Formula; Symmetry; Case; Functional; Result
B4C2Hf5Nb2; P6/mmm, No. 191; (10-11) facet; ML-BEEF-vdW, on RPBE's structures; OH adsorption energy (BEEF-vdW) -2.30 eV
Au4LuPbRh2; P4/nmm, No. 129; (001) facet; ML-BEEF-vdW, on RPBE's structures; adsorption energy ΔE_H calculated with the BEEF-vdW functional 0.19 eV
MoSb2Ti8; Immm, No. 71; (110) facet; ML-RPBE; carbon adsorption energy calculated with the RPBE functional 0.39 eV
Bi4V2O11; Cm; (20-1) surface; an ML model of the study of adsorption in HSE06+D4 (starting from r²SCAN's structures); CO adsorption energy (HSE06+D4) -0.33 eV
TaNi2Rh; I4/mmm; (001) surface; ML-DFT-r2SCAN; ΔE_OOH* (r2SCAN) 2.45 eV
As7GeTi4; Pm, No. 6; (101) facet; ML-RPBE; carbon adsorption energy calculated with the RPBE functional 2.92 eV
RuSiTcTi2; R-3m, No. 166; (0001) facet; ML-DFT-r2SCAN; E_ads(S) from r2SCAN -2.87 eV
C2In2Mn2Ti; P63/mmc, No. 194; (11-20) facet; ML-BEEF-vdW, on RPBE's structures; CO adsorption energy (BEEF-vdW) -1.31 eV
WCoB; P-62m; (11-21) surface; ML-RPBE; nitrogen adsorption energy calculated with the RPBE functional -1.43 eV
CaSnO3; Amm2; (010) surface; ML-DFT-r2SCAN; E_ads(O) from r2SCAN 2.27 eV
Co2Ir4Zr; Immm, No. 71; (015) facet; ML-RPBE; hydrogen adsorption energy calculated with the RPBE functional -0.59 eV
Gd7In8MgRu7Y; R3m, No. 160; (0001) facet; ML-RPBE; hydrogen adsorption energy calculated with the RPBE functional -0.54 eV